# Learned estimates of DFT results for real and hypothetical materials (not first-principles results)

formula  space group  theory  long-wavelength Δn
SrPt<sub>4</sub>P<sub>6</sub>  R3, No. 146  ML-r²SCAN shifted to the HSE06 gap with spin–orbit coupling  0.098
Bi7BI12  R-3  ML-r²SCAN+rVV10 shifted to the HSE06 gap  0.108
IrAl<sub>5</sub>Te<sub>8</sub>  P3m1, No. 156  ML-r²SCAN+rVV10 shifted to the HSE06 gap  0.135
RbNaNd2O4  Cmcm  ML-r²SCAN shifted to the HSE06 gap  0.039
CaLa2Bi2B4O13  P21  ML-r²SCAN shifted to the HSE06 gap  0.048
RbCrInCoF<sub>10</sub>  P-1, No. 2  ML-r²SCAN+U shifted to the HSE06 gap  0.054
NaCsSiBr<sub>6</sub>  P-31c, No. 163  ML-r²SCAN+rVV10 shifted to the HSE06 gap  0.0039
SrGaTaO<sub>5</sub>  C2/c, No. 15  ML-r²SCAN shifted to the HSE06 gap  0.039
Li<sub>2</sub>P<sub>2</sub>Se<sub>6</sub>  C2/m, No. 12  ML-r²SCAN shifted to the HSE06 gap  0.31
LiRuF<sub>5</sub>  C2/c, No. 15  ML-r²SCAN shifted to the HSE06 gap  0.124
CuHgInTe3  C2/m  ML-r²SCAN+rVV10 shifted to the HSE06 gap  0.33
Pb<sub>2</sub>CrO<sub>4</sub>(WO<sub>3</sub>)  Ccce, No. 68  ML-r²SCAN shifted to the HSE06 gap  0.134